ML-r2SCAN with HSE06's shift predicts that amorphous Si47Hf39Zr14 oxynitride with 93% N (remark: a learned potential made the glass; this method failed a lab check) has a refractive index n at λ = 633 nm of 2.443. ML-r2SCAN with HSE06's shift gives amorphous Si0.68B0.25Al0.07O1.271N0.38 (remark: a learned potential made the glass; this method failed a lab check) a refractive index n at λ = 633 nm of 1.585. ML-r2SCAN with HSE06's shift gives Mg61Ca39 glass (mass density 2.637 g cm⁻³) (remark: a learned potential made the glass; this method failed a lab check) a refractive index n at λ = 633 nm of 2.417. ML-r2SCAN with HSE06's shift gives amorphous Si49Zr30W21 oxynitride with 23% N (remark: a learned potential made the glass; this method failed a lab check) a refractive index n at λ = 633 nm of 1.974. ML-r2SCAN with HSE06's shift gives amorphous Cu49Si30Sr15La6 oxynitride with 38% N (remark: a learned potential made the glass; this method failed a lab check) a refractive index n at λ = 633 nm of 2.020. ML-r2SCAN with HSE06's shift predicts that amorphous Si0.58Al0.42O1.51N0.187 (remark: a learned potential made the glass; this method failed a lab check) has a refractive index n at λ = 633 nm of 1.607. ML-r2SCAN with HSE06's shift gives amorphous Si62B38 oxynitride with 39% N (remark: a learned potential made the glass; this method failed a lab check) a refractive index n at λ = 633 nm of 1.653. ML-r2SCAN with HSE06's shift gives amorphous (TeO2)0.732(Al2O3)0.093(TiO2)0.175 (remark: a learned potential made the glass; this method failed a lab check) a refractive index n at λ = 633 nm of 2.102. ML-r2SCAN with HSE06's shift predicts that amorphous (TiO2)0.75(HfO2)0.25 (remark: a learned potential made the glass; this method failed a lab check) has a refractive index n at λ = 633 nm of 2.345. ML-r2SCAN with HSE06's shift predicts that amorphous (B2O3)0.437(SiO2)0.413(Ga2O3)0.151 (remark: a learned potential made the glass; this method failed a lab check) has a refractive index n at λ = 633 nm of 1.516. ML-r2SCAN with HSE06's shift predicts that amorphous Si0.55La0.27Y0.18O0.762N0.676 (remark: a learned potential made the glass; this method failed a lab check) has a refractive index n at λ = 633 nm of 2.030. ML-r2SCAN with HSE06's shift predicts that amorphous (Al2O3)0.6(SiO2)0.336(TiO2)0.064 (remark: a learned potential made the glass; this method failed a lab check) has a refractive index n at λ = 633 nm of 1.669. ML-r2SCAN with HSE06's shift predicts that amorphous S61Si39 oxide (remark: a learned potential made the glass; this method failed a lab check) has a refractive index n at λ = 633 nm of 1.548. ML-r2SCAN with HSE06's shift gives amorphous Al0.54Si0.35Hf0.11O0.76N0.647 (remark: a learned potential made the glass; this method failed a lab check) a refractive index n at λ = 633 nm of 1.909. ML-r2SCAN with HSE06's shift gives amorphous Si63B11N26 (at.%, mass density 2.474 g cm⁻³) (remark: a learned potential made the glass; this method failed a lab check) a refractive index n at λ = 633 nm of 3.49. ML-r2SCAN with HSE06's shift gives amorphous Sn71Si18Ga11 oxide (remark: a learned potential made the glass; this method failed a lab check) a refractive index n at λ = 633 nm of 1.946. ML-r2SCAN with HSE06's shift gives amorphous (HfO2)0.602(Ta2O5)0.136(SiO2)0.261 (remark: a learned potential made the glass; this method failed a lab check) a refractive index n at λ = 633 nm of 1.950. ML-r2SCAN with HSE06's shift predicts that amorphous (Al2O3)0.574(MgO)0.261(La2O3)0.122(Nb2O5)0.043 (remark: a learned potential made the glass; this method failed a lab check) has a refractive index n at λ = 633 nm of 1.774. ML-r2SCAN with HSE06's shift predicts that amorphous Ta70Ni30 oxide (remark: a learned potential made the glass; this method failed a lab check) has a refractive index n at λ = 633 nm of 2.089. ML-r2SCAN with HSE06's shift predicts that amorphous Mg0.63Sr0.31B0.06O0.775N0.17 (remark: a learned potential made the glass; this method failed a lab check) has a refractive index n at λ = 633 nm of 1.869. ML-r2SCAN with HSE06's shift gives amorphous (HfO2)0.568(Al2O3)0.16(TiO2)0.198(La2O3)0.074 (remark: a learned potential made the glass; this method failed a lab check) a refractive index n at λ = 633 nm of 2.039. ML-r2SCAN with HSE06's shift gives amorphous Si55Sr45 oxynitride with 35% N (remark: a learned potential made the glass; this method failed a lab check) a refractive index n at λ = 633 nm of 1.788. ML-r2SCAN with HSE06's shift gives amorphous Si0.7B0.3O1.392N0.306 (remark: a learned potential made the glass; this method failed a lab check) a refractive index n at λ = 633 nm of 1.546. ML-r2SCAN with HSE06's shift predicts that amorphous Zr0.68B0.16Hf0.16O1.62N0.2 (remark: a learned potential made the glass; this method failed a lab check) has a refractive index n at λ = 633 nm of 2.194. ML-r2SCAN with HSE06's shift gives amorphous Hf0.53Mg0.47O1.418N0.075 (remark: a learned potential made the glass; this method failed a lab check) a refractive index n at λ = 633 nm of 1.972. ML-r2SCAN with HSE06's shift gives amorphous Co26Ni24B19N31 (mass density 2.396 g cm⁻³) (remark: a learned potential made the glass; this method failed a lab check) a refractive index n at λ = 633 nm of 2.585. ML-r2SCAN with HSE06's shift predicts that melt-quenched amorphous Si0.85Mg0.15O1.49N0.24 (remark: a learned potential made the glass; this method failed a lab check) has a refractive index n at λ = 633 nm of 1.576. ML-r2SCAN with HSE06's shift gives amorphous Hf66Si34 oxynitride with 50% N (remark: a learned potential made the glass; this method failed a lab check) a refractive index n at λ = 633 nm of 2.254. ML-r2SCAN with HSE06's shift gives amorphous Al0.84Mg0.16O1.033N0.258 (remark: a learned potential made the glass; this method failed a lab check) a refractive index n at λ = 633 nm of 1.752. ML-r2SCAN with HSE06's shift gives amorphous Nb63Si37 oxide (remark: a learned potential made the glass; this method failed a lab check) a refractive index n at λ = 633 nm of 1.879. ML-r2SCAN with HSE06's shift predicts that amorphous (Ta2O5)0.307(SiO2)0.366(HfO2)0.327 (remark: a learned potential made the glass; this method failed a lab check) has a refractive index n at λ = 633 nm of 1.903. ML-r2SCAN with HSE06's shift predicts that amorphous (In2O3)0.25(SnO2)0.347(Al2O3)0.139(WO3)0.264 (remark: a learned potential made the glass; this method failed a lab check) has a refractive index n at λ = 633 nm of 1.994.